CaPuH6 (R-3); ML-r2SCAN+rVV10; effective mass of holes: 2.96 m0